## Bi₂Mo₃O₁₂ (No. 60)
ML-r2SCAN shifted to the HSE06 gap results
nc(589 nm): 2.18

## BaEu₄Pb₂I₁₄ (No. 156)
ML-r2SCAN+rVV10 shifted to the HSE06 gap results
nc(589 nm): 2.06

## GaRuTaO₆ (No. 102)
ML-r2SCAN+U shifted to the HSE06 gap results
nc(589 nm): 2.65

## KOTiN (Ima2)
ML-r2SCAN shifted to the HSE06 gap results
nc(589 nm): 2.14

## C₅H₉DyN₂O₈ (No. 20)
ML-r2SCAN+rVV10 shifted to the HSE06 gap results
nc(589 nm): 1.59

## BeMnV₂O₈ (No. 164)
ML-r2SCAN+U shifted to the HSE06 gap results
nc(589 nm): 2.35

## Fr3Ce3NpS8 (R-3m)
ML-r2SCAN+rVV10 shifted to the HSE06 gap results
nc(589 nm): 2.03

## RbSbB₂O₆ (No. 31)
ML-r2SCAN shifted to the HSE06 gap results
nc(589 nm): 1.67

## AgInBr₆ (No. 5)
ML-r2SCAN shifted to the HSE06 gap results
nc(589 nm): 2.22

## MgGa₂S₄ (No. 166)
ML-r2SCAN+rVV10 shifted to the HSE06 gap results
nc(589 nm): 2.49

## As₂CuScTe₅ (No. 36)
ML-r2SCAN+rVV10 shifted to the HSE06 gap results
nc(589 nm): 4.78

## Cs2FeMoS4 (Pnnm)
ML-r2SCAN+rVV10 shifted to the HSE06 gap results
nc(589 nm): 2.57